Compound & Symmetry & Case & Functional & Remark & Result \\
\hline
orthorhombic AgBiSeF$_2$ & No. 63 & at a temperature of 300 K & ML-r2SCAN meta-GGA & - & monoisotopic lattice thermal conductivity 1.03 W/m·K \\
orthorhombic CaSnO$_3$(001) contacted by NiSi$_2$(110) & - & - & ML-r2SCAN+rVV10 with HSE06 band edges & this method failed a lab check & Φ$_{Bn}$ 0.34 eV \\
Ti5GaTe2 & I4/mcm & - & ML-r2SCAN+D4 & - & K$_0$ 122 GPa \\
tetragonal BaNi$_2$Ga$_2$B & No. 123 & - & ML-r2SCAN meta-GGA & - & plasma frequency 3.88 eV \\
CuZn(110) on KTaO3(110) (cubic perovskite structure) & - & - & ML-r2SCAN+rVV10 with HSE06 band edges & - & Φ$_{Bn}$ -0.34 eV \\
cubic RaCr$_2$Se$_4$ & No. 227 & - & ML-r2SCAN+rVV10 & - & rigidity modulus 16.6 GPa \\
Er6Sb5O18 & P21/c & - & ML-r2SCAN+U & 4f levels left out & predicted energy band gap 0.66 eV \\
orthorhombic La$_5$Y$_2$Sc$_{12}$As$_3$S$_{16}$ & No. 38 & - & ML-r2SCAN meta-GGA & - & plasma frequency 3.86 eV \\